PbZr0.75Sn0.25O3/KTaO3 on BaZrO3(001) by an ML model of a dielectric-dependent hybrid with spin–orbit coupling (remark: this method failed a lab check) => electron barrier from the first layer into the second -0.6 eV
junction between β-Ga₁.₂₅Al₀.₇₅O₃ and β-Al₀.₇₅In₀.₅Ga₀.₇₅O₃, strained to β-Ga₂O₃ (001) by an ML model of a dielectric-dependent hybrid with spin–orbit coupling (remark: this method failed a lab check) => electron barrier from the first layer into the second -0.6 eV
β-In0.25Ga1.75O3/β-AlIn0.25Ga0.75O3 on β-Ga2O3(−201) by an ML model of a dielectric-dependent hybrid with spin–orbit coupling (remark: this method failed a lab check) => electron barrier from the first layer into the second 0.7 eV
junction between CaZrO₃ and SrSnO₃, strained to KNbO₃ (001) by an ML model of a dielectric-dependent hybrid with spin–orbit coupling (remark: this method failed a lab check) => electron barrier from the first layer into the second -2.0 eV
junction between β-Al₀.₂₅In₀.₅Lu₁.₂₅O₃ and β-AlGa₀.₇₅In₀.₂₅O₃, strained to β-Ga₂O₃ (010) by an ML model of a dielectric-dependent hybrid with spin–orbit coupling (remark: this method failed a lab check) => electron barrier from the first layer into the second -0.2 eV
junction between Ca₀.₅Sr₀.₅HfO₃ and AgNbO₃, strained to SrHfO₃ (001) by an ML model of a dielectric-dependent hybrid with spin–orbit coupling (remark: this method failed a lab check) => electron barrier from the first layer into the second -3.0 eV
La0.5Y0.5GaO3/Sr0.5Pb0.5Sn0.5Ti0.5O3 on SrTiO3(001) by an ML model of a dielectric-dependent hybrid with spin–orbit coupling (remark: this method failed a lab check) => electron barrier from the first layer into the second -1.3 eV
junction between β-Ga₀.₅Al₁.₅O₃ and β-Al₀.₂₅In₀.₅Ga₁.₂₅O₃, strained to β-Ga₂O₃ (001) by an ML model of a dielectric-dependent hybrid with spin–orbit coupling (remark: this method failed a lab check) => electron barrier from the first layer into the second -1.5 eV
junction between PbSnO₃ and SrTiO₃, strained to SrSn₀.₅Ti₀.₅O₃ (001) by an ML model of a dielectric-dependent hybrid with spin–orbit coupling (remark: this method failed a lab check) => electron barrier from the first layer into the second 0.0 eV
junction between KNb₀.₅Ta₀.₅O₃ and YScO₃, strained to KTa₀.₂₅Sb₀.₇₅O₃ (001) by an ML model of a dielectric-dependent hybrid with spin–orbit coupling (remark: this method failed a lab check) => electron barrier from the first layer into the second 3.4 eV
β-Al0.75Ga1.25O3/β-Al1.25In0.25Ga0.5O3 on β-Al0.5Ga1.5O3(001) by an ML model of a dielectric-dependent hybrid with spin–orbit coupling (remark: this method failed a lab check) => electron barrier from the first layer into the second 0.0 eV
PbSn0.5Ti0.5O3/Sr0.5Pb0.5HfO3 on Sr0.5Ca0.5HfO3(001) by an ML model of a dielectric-dependent hybrid with spin–orbit coupling (remark: this method failed a lab check) => electron barrier from the first layer into the second 1.1 eV
junction between SrSnO₃ and Ca₀.₅Sr₀.₅ZrO₃, strained to Ba₀.₅Pb₀.₅Hf₀.₇₅Sn₀.₂₅O₃ (001) by an ML model of a dielectric-dependent hybrid with spin–orbit coupling (remark: this method failed a lab check) => electron barrier from the first layer into the second 2.0 eV
β-Al1.5In0.25Ga0.25O3/β-Al0.75In0.5Ga0.75O3 on β-Al1.25Ga0.75O3(001) by an ML model of a dielectric-dependent hybrid with spin–orbit coupling (remark: this method failed a lab check) => electron barrier from the first layer into the second -0.9 eV
junction between CaSnO₃ and NaNbO₃, strained to LaScO₃ (001) by an ML model of a dielectric-dependent hybrid with spin–orbit coupling (remark: this method failed a lab check) => electron barrier from the first layer into the second -0.7 eV
junction between SrHfO₃ and Sr₀.₅Ba₀.₅ZrO₃, strained to KTaO₃ (001) by an ML model of a dielectric-dependent hybrid with spin–orbit coupling (remark: this method failed a lab check) => electron barrier from the first layer into the second -0.8 eV
junction between β-Ga₂O₃ and β-In₀.₅Al₁.₅O₃, strained to β-Al₀.₅Ga₁.₅O₃ (2̄01) by an ML model of a dielectric-dependent hybrid with spin–orbit coupling (remark: this method failed a lab check) => electron barrier from the first layer into the second 1.0 eV
junction between BiInO₃ and NaSbO₃, strained to NdScO₃ (001) by an ML model of a dielectric-dependent hybrid with spin–orbit coupling (remark: this method failed a lab check) => electron barrier from the first layer into the second -2.0 eV
BaTiO3/Sr0.5Ca0.5ZrO3 on SrTiO3(001) by an ML model of a dielectric-dependent hybrid with spin–orbit coupling (remark: this method failed a lab check) => electron barrier from the first layer into the second 2.0 eV
β-Al1.5In0.5O3/β-Al1.25Ga0.75O3 on β-Ga2O3(−201) by an ML model of a dielectric-dependent hybrid with spin–orbit coupling (remark: this method failed a lab check) => electron barrier from the first layer into the second 0.0 eV
junction between LaSc₀.₂₅Al₀.₇₅O₃ and Ca₀.₅Pb₀.₅Hf₀.₅Ge₀.₅O₃, strained to SrTiO₃ (001) by an ML model of a dielectric-dependent hybrid with spin–orbit coupling (remark: this method failed a lab check) => electron barrier from the first layer into the second -0.6 eV
junction between LaScO₃ and PbZrO₃, strained to SrTiO₃ (001) by an ML model of a dielectric-dependent hybrid with spin–orbit coupling (remark: this method failed a lab check) => electron barrier from the first layer into the second -2.3 eV
KTaO3/Sr0.5Pb0.5Hf0.5Ge0.5O3 on LaGaO3(001) by an ML model of a dielectric-dependent hybrid with spin–orbit coupling (remark: this method failed a lab check) => electron barrier from the first layer into the second 1.5 eV
junction between Y₀.₅La₀.₅ScO₃ and KTaO₃, strained to La₀.₅Y₀.₅Ga₀.₇₅In₀.₂₅O₃ (001) by an ML model of a dielectric-dependent hybrid with spin–orbit coupling (remark: this method failed a lab check) => electron barrier from the first layer into the second -2.7 eV
junction between β-Ga₂O₃ and β-AlGa₀.₇₅In₀.₂₅O₃, strained to β-Al₁.₅In₀.₂₅Ga₀.₂₅O₃ (010) by an ML model of a dielectric-dependent hybrid with spin–orbit coupling (remark: this method failed a lab check) => electron barrier from the first layer into the second 0.6 eV
junction between KNbO₃ and BaSnO₃, strained to KNbO₃ (001) by an ML model of a dielectric-dependent hybrid with spin–orbit coupling (remark: this method failed a lab check) => electron barrier from the first layer into the second 0.2 eV
junction between BaSnO₃ and CaTiO₃, strained to NdGaO₃ (001) by an ML model of a dielectric-dependent hybrid with spin–orbit coupling (remark: this method failed a lab check) => electron barrier from the first layer into the second 0.7 eV
junction between Na₀.₅K₀.₅TaO₃ and Sr₀.₅Ba₀.₅TiO₃, strained to AgTaO₃ (001) by an ML model of a dielectric-dependent hybrid with spin–orbit coupling (remark: this method failed a lab check) => electron barrier from the first layer into the second -0.2 eV
junction between β-Ga₂O₃ and β-Al₁.₂₅In₀.₅Ga₀.₂₅O₃, strained to β-AlIn₀.₅Ga₀.₅O₃ (010) by an ML model of a dielectric-dependent hybrid with spin–orbit coupling (remark: this method failed a lab check) => electron barrier from the first layer into the second 0.4 eV
La0.5Y0.5ScO3/Sr0.5Ca0.5Hf0.5Sn0.5O3 on LaScO3(001) by an ML model of a dielectric-dependent hybrid with spin–orbit coupling (remark: this method failed a lab check) => electron barrier from the first layer into the second -0.2 eV
β-Al1.25In0.5Ga0.25O3/β-HoInO3 on β-AlIn0.25Ga0.75O3(001) by an ML model of a dielectric-dependent hybrid with spin–orbit coupling (remark: this method failed a lab check) => electron barrier from the first layer into the second -0.1 eV
SrZr0.25Ti0.75O3/NaSbO3 on SrSnO3(001) by an ML model of a dielectric-dependent hybrid with spin–orbit coupling (remark: this method failed a lab check) => electron barrier from the first layer into the second -1.5 eV